{"formula": "Co(0001)/CuAlO₂(011̄2) (delafossite structure)", "xc": "ML-r²SCAN+rVV10 with HSE06 band edges", "electron barrier [eV]": 1.79}
{"formula": "Ir(001)/NaCl(110) (rock salt structure)", "xc": "ML-r²SCAN+rVV10 with HSE06 band edges", "electron barrier [eV]": 2.85}
{"formula": "Al(001)/CaTiO₃(100) (orthorhombic perovskite structure)", "xc": "ML-r²SCAN+rVV10 with HSE06 band edges", "electron barrier [eV]": 0.01}
{"formula": "Al(111) on SrO-ended SrTiO3(001) (cubic perovskite structure)", "xc": "ML-r²SCAN+rVV10 with HSE06 band edges", "electron barrier [eV]": 0.09}
{"formula": "Pb(001)/Ti-ended CaTiO₃(010) (orthorhombic perovskite structure)", "xc": "ML-r²SCAN+rVV10 with HSE06 band edges", "electron barrier [eV]": 0.40}
{"formula": "Ce(001)/ZrO₂(110) (polar orthorhombic hafnia structure)", "xc": "ML-r²SCAN+rVV10 with HSE06 band edges", "electron barrier [eV]": 1.07}
{"formula": "Fe(110)/Li₃PO₄(110) (lithiophosphate structure)", "xc": "ML-r²SCAN+rVV10 with HSE06 band edges", "electron barrier [eV]": 4.20}
{"formula": "CuZn(110)/MgTiO₃(101̄4) (ilmenite structure)", "xc": "ML-r²SCAN+rVV10 with HSE06 band edges", "electron barrier [eV]": 1.14}
{"formula": "Pt3Sn(111) on HfO2(111) (baddeleyite structure)", "xc": "ML-r²SCAN+rVV10 with HSE06 band edges", "electron barrier [eV]": 2.32}
{"formula": "In(101)/Y₂Si₂O₇(111) (thortveitite structure)", "xc": "ML-r²SCAN+rVV10 with HSE06 band edges", "electron barrier [eV]": 2.27}
{"formula": "Ag(111) on MgCO3(10−14) (calcite structure)", "xc": "ML-r²SCAN+rVV10 with HSE06 band edges", "electron barrier [eV]": 2.68}
{"formula": "Zn(0001) on CaCO3(10−14) (calcite structure)", "xc": "ML-r²SCAN+rVV10 with HSE06 band edges", "electron barrier [eV]": 3.49}
{"formula": "Ag(001) on Zr-ended CaZrO3(010) (orthorhombic perovskite structure)", "xc": "ML-r²SCAN+rVV10 with HSE06 band edges", "electron barrier [eV]": 2.21}
{"formula": "CuAu(101)/Li-ended LiAlO₂(101) (γ-LiAlO2 structure)", "xc": "ML-r²SCAN+rVV10 with HSE06 band edges", "electron barrier [eV]": 3.20}
{"formula": "Ir(111)/NaTaO₃(010) (orthorhombic perovskite structure)", "xc": "ML-r²SCAN+rVV10 with HSE06 band edges", "electron barrier [eV]": 0.99}
{"formula": "Ag(111) on Na2O(110) (antifluorite structure)", "xc": "ML-r²SCAN+rVV10 with HSE06 band edges", "electron barrier [eV]": 1.29}
{"formula": "Ru(0001)/SnO₂(110) (rutile structure)", "xc": "ML-r²SCAN+rVV10 with HSE06 band edges", "electron barrier [eV]": 0.03}
{"formula": "Ir(001)/CaMoO₄(112) (scheelite structure)", "xc": "ML-r²SCAN+rVV10 with HSE06 band edges", "electron barrier [eV]": 1.19}
{"formula": "Pt(111)/Li₃PO₄(110) (lithiophosphate structure)", "xc": "ML-r²SCAN+rVV10 with HSE06 band edges", "electron barrier [eV]": 5.42}
{"formula": "Al(001)/NaF(110) (rock salt structure)", "xc": "ML-r²SCAN+rVV10 with HSE06 band edges", "electron barrier [eV]": 2.02}
{"formula": "Cd(0001)/NaTaO₃(010) (orthorhombic perovskite structure)", "xc": "ML-r²SCAN+rVV10 with HSE06 band edges", "electron barrier [eV]": 0.46}
{"formula": "Sb(0001)/BaWO₄(101) (scheelite structure)", "xc": "ML-r²SCAN+rVV10 with HSE06 band edges", "electron barrier [eV]": 3.63}
{"formula": "Ag(111)/BN(110) (zinc blende structure)", "xc": "ML-r²SCAN+rVV10 with HSE06 band edges", "electron barrier [eV]": 2.07}
{"formula": "Mo(110)/LiGaO₂(010) (β-NaFeO2 structure)", "xc": "ML-r²SCAN+rVV10 with HSE06 band edges", "electron barrier [eV]": 1.04}
{"formula": "Ag(111) on Sn-ended CaSnO3(010) (orthorhombic perovskite structure)", "xc": "ML-r²SCAN+rVV10 with HSE06 band edges", "electron barrier [eV]": 1.46}
{"formula": "Nb(110)/LiTaO₃(112̄0) (lithium niobate structure)", "xc": "ML-r²SCAN+rVV10 with HSE06 band edges", "electron barrier [eV]": 1.04}
{"formula": "Cu₃Au(111)/HfO₂(100) (polar orthorhombic hafnia structure)", "xc": "ML-r²SCAN+rVV10 with HSE06 band edges", "electron barrier [eV]": 1.94}
{"formula": "V(110)/ZrSiO₄(100) (zircon structure)", "xc": "ML-r²SCAN+rVV10 with HSE06 band edges", "electron barrier [eV]": 1.76}
{"formula": "Ta(110)/LaPO₄(001) (monazite structure)", "xc": "ML-r²SCAN+rVV10 with HSE06 band edges", "electron barrier [eV]": 2.66}
{"formula": "CuAu(101)/LiCl(110) (rock salt structure)", "xc": "ML-r²SCAN+rVV10 with HSE06 band edges", "electron barrier [eV]": 4.21}
{"formula": "V(110)/YPO₄(100) (zircon structure)", "xc": "ML-r²SCAN+rVV10 with HSE06 band edges", "electron barrier [eV]": 3.11}
{"formula": "CuAu(101) on LiGaO2(100) (β-NaFeO2 structure)", "xc": "ML-r²SCAN+rVV10 with HSE06 band edges", "electron barrier [eV]": 2.14}